## P21/m Nb2Se3(10-1) on P63mc CdSe(10-10)
ML-r²SCAN+rVV10 with HSE06 band edges results
remark: this method failed a lab check
hole barrier: 1.15 eV

## tetragonal niobium arsenide (001) on a tetragonal tin monoxide (001) substrate
ML-r²SCAN+rVV10 with HSE06 band edges results
remark: this method failed a lab check
hole barrier: 0.30 eV

## titanium disilicide (001) (Cmcm) on a cubic carbon(100) substrate
ML-r²SCAN+rVV10 with HSE06 band edges results
remark: this method failed a lab check
hole barrier: 1.16 eV

## hexagonal zirconium monotelluride (10-10) on a cubic aluminum arsenide (100) substrate
ML-r²SCAN+rVV10 with HSE06 band edges results
remark: this method failed a lab check
hole barrier: 0.88 eV

## hexagonal tungsten mononitride (10-10) on a monoclinic lutetium tantalate (010) substrate
ML-r²SCAN+rVV10 with HSE06 band edges results
remark: this method failed a lab check
hole barrier: 4.35 eV

## cubic NdHg(111) on a tetragonal magnesium fluoride (100) substrate
ML-r²SCAN+rVV10 with HSE06 band edges results
remark: this method failed a lab check; 4f levels left out
hole barrier: 7.92 eV

## cubic YPd3(110) on a tetragonal zirconium germanate (001) substrate, lattice match 2
ML-r²SCAN+rVV10 with HSE06 band edges results
remark: this method failed a lab check
hole barrier: 4.47 eV

## Im-3m Fe(110) on R-3m RbTmS2(0001), fit 2
ML-r²SCAN+rVV10 with HSE06 band edges results
remark: this method failed a lab check; 4f levels left out
hole barrier: 0.25 eV